Estimates for ideal, clean interfaces

Formula, Functional, Remark, Work of separation [J/m²]
diyttrium carbide (0001) on top of molybdenum trioxide (100), surrogate r²SCAN+rVV10, this method failed a lab check: work of separation, 4.13
gold(100) on top of β-W(111), surrogate r²SCAN+rVV10, -, 4.31
HoTl(111) on top of V6C5(0001), surrogate r²SCAN+rVV10, -, 3.54
dicobalt boride (110) on top of palladium silicide (10-10), surrogate r²SCAN+rVV10, -, 4.2